Neural-network predictions (not simulated directly)

Compound  Space group  Case  Functional  Remark  Result
Ni(001) on ZnTiO3(0001) (ilmenite structure)  -  -  ML-r²SCAN+rVV10 with HSE06 band edges  -  Schottky barrier to the conduction band 1.80 eV
orthorhombic RbO(001)/cubic PbSe(100) heterojunction  -  -  ML-r²SCAN+rVV10 with HSE06 band edges  -  VBO (RbO − PbSe) 0.27 eV
Cu2CdSnTe3O  Cm, #8  -  ML-DFT-r2SCAN  -  estimated E_g 0.00 eV
tetragonal ZnP2(001)/cubic CdS(110) junction  -  -  ML-r²SCAN+rVV10  this method failed a lab check  work of separation per unit area 0.60 J/m^2
GaAsSb (Sb content 31.25%)/InAlP (In content 31.25%), strained to GaAs (001)  -  -  ML-HSE06 + SOC  this method failed a lab check  VBO (GaAs0.6875Sb0.3125 − In0.3125Al0.6875P) 1.30 eV
MgCdSe2  P-4m2, #115  N atom occupying a Se lattice site (NSe)  an ML model of the study of a defect (r²SCAN+rVV10, against HSE06's band edges, with one trapped carrier's self-interaction removed)  further charges may be stable  formation energy of the defect with the Fermi level at mid-gap, under growth conditions that favour it 2.43 eV
PuZn  P1, #1  -  ML-DFT-r2SCAN  -  elastic shear modulus 27.2 GPa
3C-SiC(110) covered by CrSi  -  -  ML-r²SCAN with HSE06 band edges  this method failed a lab check  Schottky barrier to the conduction band 0.53 eV
glassy silicon calcium oxynitride (Si0.6Ca0.4O0.492N0.738)  -  -  ML-DFT-r2SCAN  a learned potential made the glass  static dielectric constant ε_0 10.9
KAc2TaO6  C2/m  (001) surface  ML-DFT-r2SCAN  -  valence band maximum below the vacuum level 3.81 eV
Er2MoO5  C2/m  neutral Er vacancy, Er-rich  ML-r²SCAN+U  -  defect formation enthalpy ΔH_f 8.07 eV
P63/mmc MoSe2(0001) on Pnma SrTa2O6(101)  -  -  ML-r²SCAN+rVV10  this method failed a lab check  work of separation per unit area 0.37 J/m^2